ML-HSE06 gives Al2Ru4SnGe (R-3m) an estimated band-gap energy of 0.00 eV.
ML-HSE06 gives C10H8Br2HgN2S2 (C2/c) an estimated band-gap energy of 3.68 eV.
ML-HSE06 gives La2HoTe2Se2 (Pmmm) (remark: 4f levels left out) an estimated band-gap energy of 0.00 eV.
ML-HSEsol predicts that ZnPt3As3Te (Pmn2_1) has an estimated band-gap energy of 0.00 eV.
ML-HSE06 predicts that SrCaNd2O5 (P1) (remark: 4f levels left out) has an estimated band-gap energy of 4.90 eV.
ML-HSEsol gives Sc17GaO9S18 (Imm2) an estimated band-gap energy of 2.54 eV.
an ML model of an optimally tuned hybrid with spin-orbit coupling gives Mg2ZnSeTe2 (Cmc2_1) an estimated band-gap energy of 3.48 eV.
ML-HSE06 gives bismuth titanium oxide (BiTi3O6) (P-1) an estimated band-gap energy of 0.41 eV.
ML-HSE06 predicts that RbCu2SbBr6 (R-3) has an estimated band-gap energy of 2.98 eV.
ML-HSE06 predicts that CrGe(PO4)2 (R-3c) has an estimated band-gap energy of 3.13 eV.
ML-HSE06 gives intermetallic La2IrAgIn (P2_1/m) an estimated band-gap energy of 0.00 eV.
ML-HSE06 gives FeO2(IO3) (Cc) an estimated band-gap energy of 2.93 eV.